Surrogate-model predictions

The Cl_O–F_O pair in cuprous oxide (Cu₂O) in Pn3̄m was studied in estimated hybrid DFT (HSE06) (remark: shallow levels aren't counted), where its transition level above valence band (+2/0) equals 0.5 eV.
The P_Hf–V_O pair in monoclinic hafnium oxide in P2₁/c was studied in ML-hybrid DFT (HSE06) (remark: shallow levels aren't counted), where its transition level above valence band (+3/+1) equals 3.41 eV.
The Cl_O–S_O pair in corundum (alumina) was studied in ML-predicted hybrid DFT (HSE06) (remark: shallow levels aren't counted), where its transition level above valence band (+1/-1) equals 7.65 eV.
The As_In–Hf_In pair in ZB indium phosphide was studied in ML-estimated hybrid DFT (HSE06) (remark: shallow levels aren't counted), where its transition level above valence band (+3/+2) equals 0.28 eV.
The Cl_O–Se_O pair in B1 magnesium oxide was studied in ML-predicted hybrid DFT (HSE06) (remark: shallow levels aren't counted), where its transition level above valence band (+3/+2) equals 0.51 eV.
Within estimated hybrid DFT (HSE06), the O_Ge–Sn_Ge pair in germanium-I (remark: shallow levels aren't counted) is found to have a transition level above valence band (-1/-2) of 0.72 eV.
The Nᵢ–Oᵢ pair in monoclinic zirconia was studied in estimated hybrid DFT (HSE06) (remark: shallow levels aren't counted), where its transition level above valence band (-1/-3) equals 3.14 eV.
N on O's site next to interstitial Cl in β-Ga2O3 in C2/m was studied in surrogate hybrid DFT (HSE06) (remark: shallow levels aren't counted), where its transition level above valence band (+2/+1) equals 1.49 eV.
The Hf_O–Hᵢ pair in HZO (HfZrO₄) in Pc (atomically ordered alloy) was studied in ML-hybrid DFT (HSE06) (remark: shallow levels aren't counted), where its transition level above valence band (+3/+1) equals 3.47 eV.
Within ML-hybrid DFT (HSE06), the Mg_Al–Oᵢ pair in 2H-aluminum nitride (remark: shallow levels aren't counted) is found to have a transition level above valence band (0/-1) of 1.26 eV.
Within ML-estimated hybrid DFT (HSE06), the B_Ga–F_As pair in ZB gallium arsenide (remark: shallow levels aren't counted) is found to have a transition level above valence band (+2/0) of 0.69 eV.
Within estimated hybrid DFT (HSE06), a Li interstitial next to a vanadium interstitial in c-silicon (remark: shallow levels aren't counted) is found to have a transition level above valence band (+1/0) of 0.89 eV.
Within estimated hybrid DFT (HSE06), Zn on C's site next to interstitial Co in C in Fd-3m (remark: shallow levels aren't counted) is found to have a transition level above valence band (+1/0) of 1.09 eV.
Within ML-estimated hybrid DFT (HSE06), Sn on Ga's site next to Ti on Ga's site in wurtzite GaN in P63mc (remark: shallow levels aren't counted) is found to have a transition level above valence band (+2/+1) of 2.39 eV.
Within ML-predicted hybrid DFT (HSE06), F on O's site next to Mn on La's site in hexagonal La2O3 in P-3m1 (remark: shallow levels aren't counted) is found to have a transition level above valence band (-1/-2) of 4.81 eV.
Hf on Ga's site next to a vacancy of Ga in CuAu-I ordered InGaAs2 in P-4m2 (an ordered alloy) was studied in ML-predicted hybrid DFT (HSE06) (remark: shallow levels aren't counted), where its transition level above valence band (0/-1) equals 0.07 eV.
Within surrogate hybrid DFT (HSE06), the As_W–F_S pair in tungstenite (tungsten disulfide) in P6₃/mmc (remark: shallow levels aren't counted) is found to have a transition level above valence band (0/-1) of 1.31 eV.
Within ML-estimated hybrid DFT (HSE06), the Mg_In–Sr_Zn pair in IGZO (InGaZnO₄) in P2/m (atomically ordered alloy) (remark: shallow levels aren't counted) is found to have a transition level above valence band (0/-1) of 0.67 eV.
Ti on Y's site next to interstitial O in cubic Y2O3 in Ia-3 was studied in estimated hybrid DFT (HSE06) (remark: shallow levels aren't counted), where its transition level above valence band (+2/+1) equals 0.56 eV.
The Be_Ge–Mg_Ge pair in rutile germanium dioxide was studied in estimated hybrid DFT (HSE06) (remark: shallow levels aren't counted), where its transition level above valence band (+1/0) equals 0.14 eV.
Within surrogate hybrid DFT (HSE06), O on Te's site next to interstitial N in zinc-blende CdTe in F-43m (remark: shallow levels aren't counted) is found to have a transition level above valence band (+1/0) of 0.46 eV.
Within surrogate hybrid DFT (HSE06), Se on O's site next to interstitial Li in Si2N2O in Cmc21 (remark: shallow levels aren't counted) is found to have a transition level above valence band (+2/+1) of 0.18 eV.
Within ML-hybrid DFT (HSE06), the Ag_Hf–Oᵢ pair in hafnon (hafnium silicate) (remark: shallow levels aren't counted) is found to have a transition level above valence band (+1/0) of 0.65 eV.
Ga on Si's site next to P on Si's site in beta-Si3N4 in P63/m was studied in surrogate hybrid DFT (HSE06) (remark: shallow levels aren't counted), where its transition level above valence band (0/-2) equals 4.54 eV.
Within ML-hybrid DFT (HSE06), Mo on La's site next to interstitial H in rhombohedral LaAlO3 in R-3c (remark: shallow levels aren't counted) is found to have a transition level above valence band (-1/-2) of 4.74 eV.
Within ML-hybrid DFT (HSE06), the In_Ca–Naᵢ pair in fluorite calcium fluoride (remark: shallow levels aren't counted) is found to have a transition level above valence band (+2/0) of 7.1 eV.
The Pd_C–Oᵢ pair in 4H-silicon carbide in P6₃mc was studied in ML-predicted hybrid DFT (HSE06) (remark: shallow levels aren't counted), where its transition level above valence band (-2/-3) equals 3.1 eV.
Within ML-estimated hybrid DFT (HSE06), the Mo_B–Crᵢ pair in cubic boron arsenide (remark: shallow levels aren't counted) is found to have a transition level above valence band (+2/+1) of 0.34 eV.
Within surrogate hybrid DFT (HSE06), P on Ti's site next to Sr on Ti's site in tetragonal SrTiO3 in I4/mcm (remark: shallow levels aren't counted) is found to have a transition level above valence band (+1/-1) of 1.06 eV.
The C_N–P_N pair in boron nitride (BN) in F4̄3m was studied in surrogate hybrid DFT (HSE06) (remark: shallow levels aren't counted), where its transition level above valence band (0/-1) equals 1.63 eV.
Within ML-estimated hybrid DFT (HSE06), B at the Ge position next to vanadium at the Si position in zinc-blende SiGe in F4̄3m (atomically ordered alloy) (remark: shallow levels aren't counted) is found to have a transition level above valence band (-1/-2) of 1.01 eV.
Within surrogate hybrid DFT (HSE06), Hf at the Sc position next to a vanadium interstitial in C-type scandium oxide (remark: shallow levels aren't counted) is found to have a transition level above valence band (0/-1) of 5.17 eV.